Task: estimate the ML-r2SCAN+rVV10 result for Ni(NO3)2·6H2O (space group P21/c, No. 14).
Answer: hole effective mass 14.6 mₑ

Q: What does ML-r²SCAN give for Th2N2Se (space group I4/mmm, No. 139)?
A: The hole effective mass is 0.64 mₑ.

Task: estimate the ML-r2SCAN+rVV10 result for Rb4SnSiSe6 (space group Cm, No. 8).
Answer: hole effective mass 3.8 mₑ

Task: estimate the ML-r²SCAN result for RbNa2PdF5 (space group P4/mbm).
Answer: hole effective mass 19.5 mₑ

Q: What does ML-r2SCAN+U give for CuSc2GaO6 (space group C2/m, No. 12)?
A: The hole effective mass is 2.43 mₑ.

Q: What does ML-r²SCAN give for PbSTeO6 (space group C2, No. 5)?
A: The hole effective mass is 2.16 mₑ.

Task: estimate the ML-r2SCAN, averaged at 300 K, over all directions result for Si5Ag8H12O20 (space group P63mc, No. 186).
Answer: ⟨mh*⟩ 8.5 mₑ

Q: What does ML-r2SCAN+rVV10 give for Cs2Ag2CaCl6 (space group C2/m, No. 12)?
A: The hole effective mass is 2.48 mₑ.